Rough figures, taken from calculations and perturbed at random.

Approximate DFT-HSE06 puts the E(dopant in Al₀.₂₅Ga₀.₇₅As) − E(dopant in GaAs) for Se incorporated on the As sublattice at the Al₀.₂₅Ga₀.₇₅As-on-GaAs(001) interface (1.56×10¹⁴ cm⁻²) at about -0.1 eV.
Applied to substitutional Sb on the As or P site at the In₀.₅Al₀.₅As/InP(001) heterointerface (1.43×10¹⁴ cm⁻²), approximate DFT-HSE06 gives the E(dopant in In₀.₅Al₀.₅As) − E(dopant in InP) as 0.07 eV.
The table lists the approximate DFT-HSE06 E(dopant in In₀.₅Al₀.₅As) − E(dopant in InP) for substitutional Sb on the As or P site at the In₀.₅Al₀.₅As/InP(001) heterointerface (1.43×10¹⁴ cm⁻²) as 0.00 eV.
According to approximate DFT-HSE06, the partitioning energy (bulk Si₀.₇₅Ge₀.₂₅ minus bulk Si) for selenium substituted for germanium or silicon at the interface of Si₀.₇₅Ge₀.₂₅ grown on Si(001) (1.69×10¹⁴ cm⁻²) (remark: the alloy is an ordered stand-in) equals about -0.09 eV.
Our approximate DFT-r2SCAN estimate of the energy to move the impurity from the Si₀.₂₅Ge₀.₇₅ interior to the germanium interior for N substituting for Ge or Si at the interface of Ge grown on Si₀.₂₅Ge₀.₇₅(001) (1.59×10¹⁴ cm⁻²) (remark: another sort of site lies lower; the alloy is an ordered stand-in) is about 0.30 eV.
This section concerns Sb incorporated on the N sublattice at the In₀.₂₅Ga₀.₇₅N-on-GaN(0001) interface (2.85×10¹⁴ cm⁻²), whose E(dopant in In₀.₂₅Ga₀.₇₅N) − E(dopant in GaN) in approximate DFT-HSE06 is about -0.40 eV.
For a system consisting of substitutional Sn on the Al or Ga site at the Al₀.₂₅Ga₀.₇₅N/GaN(0001) heterointerface (2.85×10¹⁴ cm⁻²), the approximate DFT-r2SCAN E(dopant in Al₀.₂₅Ga₀.₇₅N) − E(dopant in GaN) is about 0.01 eV.
Approximate DFT-HSE06 predicts the solute energy difference (germanium interior minus silicon interior) for indium substituted for germanium or silicon at the interface of Ge grown on Si(110) (1.59×10¹⁴ cm⁻²) to be about -0.5 eV.
Approximate DFT-r2SCAN predicts the partitioning energy (bulk Si₀.₇₅Ge₀.₂₅ minus bulk Si) for boron substituted for germanium or silicon at the interface of Si₀.₇₅Ge₀.₂₅ grown on Si(001) (1.69×10¹⁴ cm⁻²) (remark: the alloy is an ordered stand-in) to be -0.21 eV.
Within approximate DFT-HSE06, the partitioning energy (bulk Si₀.₅Ge₀.₅ minus bulk Si) for Cl_i at the Si₀.₅Ge₀.₅/Si(001) heterointerface (1.69×10¹⁴ cm⁻²) (remark: the alloy is an ordered stand-in) comes to about -0.19 eV.
Estimated partitioning energy (bulk Si₀.₅Ge₀.₅ minus bulk Si) for Cl_i at the Si₀.₅Ge₀.₅/Si(110) heterointerface (1.19×10¹⁴ cm⁻²) (remark: the alloy is an ordered stand-in) (approximate DFT-HSE06): about -0.24 eV.
The approximate DFT-r2SCAN E(dopant in Al₀.₂₅Ga₀.₇₅As) − E(dopant in GaAs) for N in place of As at the interface of Al0.25Ga0.75As on GaAs(001) (1.56×10¹⁴ per cm²) is -0.3 eV.
Question: For As incorporated on the P sublattice at the In₀.₅Al₀.₅P-on-In₀.₅Ga₀.₅P(001) interface (1.55×10¹⁴ cm⁻²), what is the E(dopant in In₀.₅Al₀.₅P) − E(dopant in In₀.₅Ga₀.₅P) in approximate DFT-HSE06? Answer: 0.09 eV.
For bismuth substituted for germanium or silicon at the interface of Ge grown on Si(001) (1.69×10¹⁴ cm⁻²), we find the approximate DFT-r2SCAN solute energy difference (germanium interior minus silicon interior) to be 0.2 eV.
For the E(dopant in AlN) − E(dopant in GaN) of Cd in place of Al or Ga at the interface of AlN on GaN(0001) (2.85×10¹⁴ per cm²), approximate DFT-r2SCAN yields -0.04 eV.
The value we adopt for the approximate DFT-HSE06 energy to move the impurity from the Si₀.₂₅Ge₀.₇₅ interior to the germanium interior of the Ge/Si₀.₂₅Ge₀.₇₅(001) heterojunction with Li incorporated interstitially at the interface (1.59×10¹⁴ cm⁻²) (remark: the alloy is an ordered stand-in) is about 0.08 eV.
Checked the approximate DFT-r2SCAN partitioning energy (bulk Si₀.₅Ge₀.₅ minus bulk Si) for aluminum substituted for germanium or silicon at the interface of Si₀.₅Ge₀.₅ grown on Si(110) (1.19×10¹⁴ cm⁻²) (remark: the alloy is an ordered stand-in) and got about -0.41 eV.
